These calculated values have been blurred a little, so none is exact

## litharge-type SnO, In_Sn-N_O pair
approximate HSE06 results
(-1/-2) level measured from the valence band maximum: -0.12 eV